Estimates, from a fitted model

# ML-estimated C11 [gigapascals]; ML-estimated thermal conductivity κ [W/(m K)]; ML-estimated heat of formation [eV/atom]; ML-estimated melting point [K]; ML-estimated volume per atom [Å³ per atom]
CaAu (Pm-3m): 67 61 -0.73 1348 24.7
cubic Hf0.4Y0.6O1.909 (Fm-3m): 325 2.9 -3.85 2767 12.74
Fe0.85Ni0.15: 200 68 0.00 1574 11.89
SrCa4Pb: 33.7 0.78 -0.36 1104 39.9
cubic NbCuSb (Im-3m): 201 10 -0.22 1499 17.50
Nb2Os: 404 33 -0.27 2599 16.44
ErNiTe: 131 6.5 -0.93 1685 21.7
La2ZnS4: 100 1.4 -2.04 1668 23.2
Ru2YSn: 257 23 -0.46 1952 17.80
potassium calcium trifluoride: 111 4.4 -3.74 1409 16.75
Cu3C: 247 30 0.35 1223 11.32
NiIn2O4: 235 7.1 -1.71 2030 12.01
MoIr2: 601 44 -0.30 2546 14.43
W0.4Te0.6O3: 211 10 -1.46 1342 12.12
Sr4S (P63/mmc): 30.5 11 -0.92 1231 44.8
Pb3P: 61 10 -0.07 632 28.0
Rb4GeCl6: 26.3 0.52 -1.87 743 32.1
Sr3Cd2WO9: 189 1.9 -2.46 1901 13.98
BaRh2S4: 114 2.6 -1.04 1498 20.4
Cd0.99Mn0.01O2H2 (P-3m1): 104 6.1 -1.16 859 9.88
Rb0.85Li0.15CdF3: 110 2.4 -2.69 1152 16.14